ML-r²SCAN gives amorphous SiO2/HfO2 with an oxide layer of 75% Pm and 25% Lu (remark: a learned potential made the glass; this method failed a lab check; the HfO2 is largely crystalline) a threshold voltage shift ΔVth of -0.48 V.
ML-r²SCAN gives Nb4Fe3CoAs4 (space group Pmma) an ωp of 1.7 eV.
ML-r2SCAN+rVV10 gives CuAu(101) on Li2CO3(001) (zabuyelite structure) (remark: this method failed a lab check) an interfacial work of separation of 0.4 J/m^2.
ML-r2SCANh predicts that Ga2YN3 (space group P-6) has a high-frequency dielectric constant ε∞ of 5.7.